Estimated by a model fitted to DFT

1. R-3m RbHoS2(10-14) on P3121 Te(10-10): surrogate r2SCAN+rVV10 work of separation (WoS) 0.34 J/m²
2. monoclinic Nb6C5(11-1)/tetragonal NbTe4(100): surrogate r2SCAN+rVV10 work of separation (WoS) 1.96 J/m²
3. cubic KMgF3(100)/cubic Rb3AuO(100): surrogate r2SCAN+rVV10 work of separation (WoS) 0.34 J/m²
4. tetragonal BaNb4O6(100)/tetragonal AgInS2(110): surrogate r2SCAN+rVV10 (remark: this method failed a lab check: work of separation) work of separation (WoS) 1.73 J/m²
5. P63/mmc Hf2S(0001) on I4/mmm Y2BiO2(101): surrogate r2SCAN+rVV10 work of separation (WoS) 2.21 J/m²
6. R-3c LaCuO3(10-14) on Fd-3m Ge(110): surrogate r2SCAN+rVV10 (remark: this method failed a lab check: work of separation) work of separation (WoS) 2.99 J/m²
7. cubic YPd3(100)/cubic CdTe(100): surrogate r2SCAN+rVV10 (remark: this method failed a lab check: work of separation) work of separation (WoS) 1.55 J/m²
8. Y-terminated aluminium diboride-structured YB2(0001) with a K(110) overlayer: surrogate r2SCAN+rVV10 (remark: this method has passed no lab check, and failed one on pairs that react) interfacial cleavage energy 0.58 J/m²